Predictions of a model fitted to DFT.

Crystal & Theory & Remark & Result \\
\hline
La$_2$O$_2$Se (01$\bar{1}$1) with a CuAu (101) overlayer & ML-r2SCAN+rVV10 with HSE06 band edges & this method failed a lab check & φ$_{Bn}$ 1.60 eV \\
P63/mmc Mg(0001) on I4/mmm TiH2(101), fit 2 & ML-r2SCAN+rVV10 & this method failed a lab check & interfacial work of separation 1.41 J m-2 \\